Neural-network predictions for materials that may not exist.

[ML-r2SCAN meta-GGA] amorphous Ge–Te–S (24 at.% Ge, 22 at.% Te and 54 at.% S) (remark: a learned potential made the glass): total dielectric constant (electronic + ionic) = 9
[ML-r2SCAN meta-GGA] amorphous Sr-B-Nb-O-N (cation ratio Sr:B:Nb = 54:33:13, N/(N+O) = 0.38) (remark: a learned potential made the glass): total dielectric constant (electronic + ionic) = 12